ML estimates for known or invented materials:

With ML-r²SCAN+rVV10 with HSE06 band edges, we obtain for SrMg (110) (Pm-3m) on HfO₂ (001) (P4₂/nmc) (remark: this method failed a lab check) a φBn of 1.16 eV.
Calculations on Ta₂AlC (0001) (P6₃/mmc) on BeO (10-10) (P6₃mc), coincidence cell 4 with ML-r²SCAN+rVV10 with HSE06 band edges (remark: this method failed a lab check) yield a φBn of 4.72 eV.